Neural-network predictions.

ML-r2SCAN gives Hf4 Rh6 Ru1 Si1 Zr4 (P3m1) a resistivity times mean free path along worst axis of 32.4 ×10⁻¹⁶ Ω m².

ML-r2SCAN predicts that Ta2Nb15Al5Mo18 (R3m) has a resistivity times mean free path along worst axis of 16.7 ×10⁻¹⁶ Ω m².

ML-r2SCAN gives the Ta-Bi-Al compound TaBiAl₂ (P4/mmm) a resistivity times mean free path along worst axis of 16.3 ×10⁻¹⁶ Ω m².

ML-r2SCAN gives Co6 Ge5 Mg1 P3 (P-3m1) a resistivity times mean free path along worst axis of 55 ×10⁻¹⁶ Ω m².

ML-r2SCAN predicts that the scandium palladium nickel silicide Sc₂PdNi₃Si₄ (P-4m2) has a resistivity times mean free path along worst axis of 13.7 ×10⁻¹⁶ Ω m².

ML-r2SCAN predicts that the Ta-Ru-Pd compound Ta₂RuPd₆ (C2/m) has a resistivity times mean free path along worst axis of 18.9 ×10⁻¹⁶ Ω m².

ML-r2SCAN predicts that the lanthanum silver antimonide LaAg₂Sb₂ (I4/mmm) has a resistivity times mean free path along worst axis of 29.9 ×10⁻¹⁶ Ω m².

ML-r2SCAN predicts that the Ca-Mg-In compound Ca₆MgIn₃ (P2₁/m) has a resistivity times mean free path along worst axis of 79 ×10⁻¹⁶ Ω m².

ML-r2SCAN+rVV10 predicts that Si5Sn5Sb2Se10 (C2/m) has a resistivity times mean free path along worst axis of 531 ×10⁻¹⁶ Ω m².

ML-r2SCAN gives the Y-Ba-Cu compound YBa₂Cu₈ (C2/m) a resistivity times mean free path along worst axis of 31.7 ×10⁻¹⁶ Ω m².

ML-r2SCAN predicts that the Tm-Pt compound TmPt₄ (Imma) has a resistivity times mean free path along worst axis of 17.9 ×10⁻¹⁶ Ω m².

ML-r2SCAN predicts that the Cs-La-Mg-Zn compound CsLa₃Mg₅Zn₆ (Immm) has a resistivity times mean free path along worst axis of 46.8 ×10⁻¹⁶ Ω m².